Estimates from a network trained on simulations for real and hypothetical materials (not simulated directly).

orthorhombic Tl₃In intermetallic (Cmmm) was studied in ML-r2SCAN, where its mean linear thermal expansion at 300 K equals 28.7 ppm/K. Within ML-r2SCAN, rhombohedral strontium neodymium oxide Sr₂Nd₂O₅(112̄0) surface (R3̄m) (from the bulk band edges) (remark: 4f levels left out) is found to have an ionization energy of 4.16 eV. amorphous Al71Y29 oxynitride with 14% N was studied in ML-r2SCAN (remark: a learned potential made the glass), where its static dielectric constant equals 11.9. monoclinic BeGaSiP₃(101) surface (C2) was studied in ML-r²SCAN+rVV10, where its ionization energy equals 5.67 eV.